Values estimated by a neural network.

ML-r2SCAN+rVV10 gives the W(110)/B-terminated aluminium diboride-type AlB2(10−14) interface (remark: this method failed a lab check) a work of separation of 4.27 J/m². ML-r2SCAN+rVV10 predicts that the Rh(111)/Mn5Si3-type Ti5Si3(10−10) interface (remark: this method failed a lab check) has a work of separation of 5.35 J/m². ML-r2SCAN+rVV10 gives the TiAl(101)/Ta-terminated ε-Fe2N-type Ta2N(0001) interface (remark: this method failed a lab check) a work of separation of 4.77 J/m². ML-r2SCAN+rVV10 gives TiN(001) on RuB2(110) (ruthenium diboride structure) (remark: this method failed a lab check) a work of separation of 2.12 J/m². ML-r2SCAN+rVV10 predicts that the Al(111)/wurtzite-type ZnO(11−20) interface (remark: this method failed a lab check) has a work of separation of 1.53 J/m². ML-r2SCAN+rVV10 gives the Cr(110)/FeB-type TiB(101) interface (remark: this method failed a lab check) a work of separation of 4.15 J/m². ML-r2SCAN+rVV10 predicts that CuZn(110) on TiAl-ended Ti3AlN(111) (antiperovskite structure) (remark: this method failed a lab check) has a work of separation of 3.73 J/m². ML-r2SCAN+rVV10 gives the NiAl(110)/X2 oxyorthosilicate-type Y2SiO5(001) interface (remark: this method failed a lab check) a work of separation of 1.10 J/m². ML-r2SCAN+rVV10 predicts that the Ca(111)/C40-type TaSi2(0001) interface (remark: this method failed a lab check) has a work of separation of 2.13 J/m². ML-r2SCAN+rVV10 gives Ca(111) on Si-ended RuSi(111) (caesium chloride structure) (remark: this method failed a lab check) a work of separation of 2.45 J/m². ML-r2SCAN+rVV10 predicts that the Re(0001)/cubic perovskite-type SrVO3(110) interface (remark: this method failed a lab check) has a work of separation of 1.76 J/m². ML-r2SCAN+rVV10 predicts that the Ru(0001)/orthorhombic perovskite-type YAlO3(100) interface (remark: this method failed a lab check) has a work of separation of 1.57 J/m². ML-r2SCAN+rVV10 gives the Be(0001)/Pb-terminated tetragonal perovskite-type PbTiO3(100) interface (remark: this method failed a lab check) a work of separation of 0.64 J/m². ML-r2SCAN+rVV10 gives the W(110)/monoclinic tungsten trioxide-type WO3(−101) interface (remark: this method failed a lab check) a work of separation of 1.60 J/m². ML-r2SCAN+rVV10 predicts that Al3Sc(111) on Sc2O3(110) (bixbyite structure) (remark: this method failed a lab check) has a work of separation of 1.14 J/m². ML-r2SCAN+rVV10 predicts that Sr(001) on Y2Si2O7(111) (thortveitite structure) (remark: this method failed a lab check) has a work of separation of 0.83 J/m². ML-r2SCAN+rVV10 predicts that the Ga(010)/B-terminated aluminium diboride-type NbB2(0001) interface (remark: this method failed a lab check) has a work of separation of 2.37 J/m². ML-r2SCAN+rVV10 predicts that Fe(110) on TaSi2(11−21) (C40 structure) (remark: this method failed a lab check) has a work of separation of 4.23 J/m². ML-r2SCAN+rVV10 gives the Al3Sc(111)/tungsten carbide-type MoC(10−10) interface (remark: this method failed a lab check) a work of separation of 3.86 J/m². ML-r2SCAN+rVV10 gives Zn(0001) on HfGeO4(001) (scheelite structure) (remark: this method failed a lab check) a work of separation of 0.46 J/m². ML-r2SCAN+rVV10 gives the Nb(110)/ruthenium diboride-type OsB2(110) interface (remark: this method failed a lab check) a work of separation of 4.98 J/m². ML-r2SCAN+rVV10 gives the Pd(111)/Si-terminated FeSi-type CoSi(111) interface (remark: this method failed a lab check) a work of separation of 3.86 J/m². ML-r2SCAN+rVV10 gives the Cr(110)/β-YF3-type YF3(001) interface (remark: this method failed a lab check) a work of separation of 1.01 J/m². ML-r2SCAN+rVV10 gives W(110) on Ta3N5(110) (pseudobrookite structure) (remark: this method failed a lab check) a work of separation of 2.68 J/m².